Throughout this document, values are a machine-learned model's estimates of what the named functional would produce, not calculations or measurements. Some random noise has been added.

Modelling YF3(001) (β-YF3 structure) covered first with P impurities at 6.9e14 cm⁻² and then with RuAl(110) (remark: not checked against measurements) with ML-r2SCAN, one finds that the relaxed separation energy per unit area is 0.1 J/m2.
[ML-r2SCAN] The work of separation for B-ended aluminium diboride-type ZrB2(0001) coated with Na(110), with 1.50 ML of Al at the boundary (remark: not checked against measurements) is 1.3 J/m2.
With the ML-r2SCAN functional, the film-substrate work of separation (including relaxation, with the impurity remaining on the surface where it is more stable) for Y(0001) on rock salt-type MgO(001) with an amount of S equivalent to 0.44 ML between them (remark: not checked against measurements) works out to 0.1 J/m2.
At the ML-r2SCAN level, the relaxed work of separation (impurity left on the energetically preferred surface) for Cu(111)/Ti-ended TiB2(0001) (aluminium diboride structure) with O at 0.38 monolayer coverage between film and substrate (remark: not checked against measurements) is about 1.4 J/m2.
In ML-r2SCAN+rVV10, the relaxed work of separation (cost per unit area of detaching the film, with the impurity on the more favourable face) associated with Pt(001) on IrO2(110) (rutile structure) with B at 13.0 atoms per nm² trapped beneath the film (remark: this method has passed no lab check, and failed one on pairs that react) is about 3.5 J/m2.
Based on ML-r2SCAN, the relaxed work of separation (impurity left on the energetically preferred surface) for the Al3Sc(111)/molybdenum disilicide-type WSi2(001) interface after the addition of a sheet density of 7.3e14 Cl atoms per cm² (remark: not checked against measurements) is estimated at 0.1 J/m².
The ML-r2SCAN number for the relaxed separation work of Au(001) on Fe2P-type Pd2Si(0001) with F at a dose of 2.8e14 cm^-2 where the two meet (remark: not checked against measurements) is about 1.29 J/m².
Density functional theory with ML-r2SCAN+rVV10 puts the relaxed adhesion energy (work per area to split the interface, minimized over which surface keeps the impurity) for a layer of La(001) on a substrate of GaN(11-20) (wurtzite structure) with 1/3 ML of S sandwiched between them (remark: this method failed its lab check) at 2.5 J/m².
For the interfacial work of separation of Ni(111) on rutile-type SnO2(110) with H at a coverage of 0.24 ML where the two meet (remark: this method failed a lab check: a work of adhesion's change between two substrates), ML-r2SCAN+rVV10 yields 1.3 J/m².
For the relaxed work of separation (impurity left on the energetically preferred surface) of the Sn(100)/WSi2(001) (molybdenum disilicide structure) boundary decorated with 0.50 ML of N (remark: this method has passed no lab check, and failed one on pairs that react), ML-r2SCAN+rVV10 yields about 1.5 J/m².
The ML-r2SCAN+rVV10 functional places the relaxed work of separation (impurity left on the energetically preferred surface) for a film of Cu(111) on tetragonal zirconia-type ZrO2(101) with 0.67 ML of Zr at the interface (remark: this method failed a lab check: a work of adhesion's change between two substrates) at 2.95 J/m².
The relaxed separation energy per unit area obtained with ML-r2SCAN+rVV10 for Rh(001) in contact with La2SiO5(-101) (X1 oxyorthosilicate structure) across an interface containing an amount of S equivalent to 0.15 ML (remark: this method failed a lab check: a work of adhesion's change between two substrates) is 1.1 J/m².
As for B-ended VB2(0001) (aluminium diboride structure) covered first with 9.3e14 S atoms per square centimetre and then with Ru(0001) (remark: not checked against measurements), the work of separation with ML-r2SCAN comes out at about 0.0 J/m².
Property: relaxed work of separation; system: Cu(001)/V2C(111) (ζ-Fe2N structure) with a sheet density of 1.1e15 H atoms per cm² between film and substrate (remark: this method has passed no lab check, and failed one on pairs that react); ML-r2SCAN+rVV10 value: 1.8 J/m².
